| Crystal | Space group | System | Theory | Remark | Result |
|---|---|---|---|---|---|
| hexagonal Ca₃MnN₃ (calcium manganese nitride) | No. 176 | (112̄0) face | ML-r²SCAN | - | ionization potential 2.2 eV |
| glassy Ga₂O₃-La₂O₃-SiO₂ (molar ratio 38.2:24.4:37.4) | - | - | ML-r²SCAN+rVV10 | a learned potential made the glass | mass density 4.9 g/cm^3 |
| PbSnO₃/Sr₀.₅Pb₀.₅ZrO₃ grown on Ba₀.₅Pb₀.₅HfO₃(001) | - | - | an ML model of a dielectric-dependent hybrid+SOC | this method failed a lab check | conduction band step from PbSnO₃ to Sr₀.₅Pb₀.₅ZrO₃ 1.7 eV |
| trigonal S4 Se2 Ti3 | No. 156 | - | ML-r²SCAN+rVV10 | - | predicted bandgap 0.0 eV |
| trigonal intermetallic Ba₄LaSc₈Ni₄ | No. 162 | - | ML-r²SCAN | - | predicted bandgap 0.0 eV |
| I4/mcm SrS2(112) on Pbam PbZrO3(001) | - | - | ML-r²SCAN+rVV10 with HSE06 band edges | - | valence band step from PbZrO₃ to SrS₂ 2.0 eV |
| Cu₂O(110) [Pn3̄m] on a CuBSe₂(110) [I4̄2d] substrate | - | - | ML-r²SCAN+rVV10 | this method failed a lab check | W_sep 0.8 J m-2 |
| monoclinic Sc₂NiPdSb₂ (scandium nickel palladium antimonide) | No. 6 | - | ML-r²SCAN | - | conduction-band effective mass 0.8 m_e |